Learned estimates of DFT results for possibly hypothetical materials:

1. AlCa3SbSeO10 (space group Fm-3m), (311) face, from the bulk band edges: ML-DFT-r2SCAN ionization energy 6.03 eV